Machine-learning estimates, not calculations

* film of hexagonal magnesium diboride (10-11) on monoclinic hafnium triselenide (001): ML-r²SCAN+rVV10 (remark: this method failed a lab check: work of separation) work of separation 1.06 J/m²
* film of monoclinic Pd7Se2(10-1) on tetragonal BST50(110) [perovskite (100)]: ML-r²SCAN+rVV10 (remark: this method failed a lab check: work of separation) work of separation 1.24 J/m²
* film of hexagonal Ru7B3(0001) on hexagonal Pt2Si3(0001): ML-r²SCAN+rVV10 work of separation 4.5 J/m²
* film of tetragonal pentaniobium trisilicide (100) on bcc sodium(110): ML-r²SCAN+rVV10 work of separation 1.26 J/m²